Rough figures, taken from calculations and perturbed at random

* Hf0.5Zr0.5O2 in hafnia's polar orthorhombic form, with Hf and Zr in alternate (001) planes, complex of the Y-on-Zr substitution and La substituting for Hf at nearest-neighbour separation: approximate HSE06 stabilization energy of the pair in La_Hf(-1) + Y_Zr(-1) → La_Hf–Y_Zr(-2) -0.05 eV
* rock-salt MgO, complex of Ti on the Mg site and a vacant Mg site: approximate HSE06 transition level above valence band (+2/+1) 0.36 eV
* 4H-SiC, P at a site normally held by C and Sc on the Si sublattice on neighbouring sites: approximate HSE06 fixed-charge binding energy for P_C(+1) + Sc_Si(-1) → P_C–Sc_Si(0) 0.64 eV
* ZrSiO4 (I41/amd), V_O-V_Zr complex: approximate HSE06 (remark: the host may rearrange around v_Zr(0)) neutral binding energy 6.85 eV
* wurtzite GaN, substitutional S on the N site and As substituting for N side by side: approximate HSE06 binding energy (positive if they attract) (As_N(0) + S_N(+1) → As_N–S_N(+1)) -0.28 eV
* rhombohedral LaAlO3, Hf replacing an Al atom paired with N on the O site: approximate HSE06 (remark: Hf_Al–N_O(+5) is lower with its parts further apart; Hf_Al–N_O(+5) may not be converged; Hf_Al–N_O(+4) has rearranged away from the named sites; Hf_Al–N_O(+4) may not be converged) position of the +5/+4 level above the VBM 0.13 eV
* h-BN (P63/mmc), O on N's site next to interstitial H: approximate HSE06 (remark: O_N–H_i(+2) is lower with its parts further apart) (+2/+1) level measured from the valence band maximum 0.05 eV
* zinc-blende AlAs, O on the As sublattice directly beside the Al monovacancy: approximate HSE06 (remark: v_Al(+1) can rearrange into a lower defect; v_Al can rearrange into a lower defect) binding energy (Fermi level at the valence band's top) 1.19 eV